# Values estimated by a neural network for materials that may not exist

ML-DFT (r2SCAN) run on Ta3Ir5 [Cmmm] finished: bulk resistivity at room temperature = 35.0 uOhm cm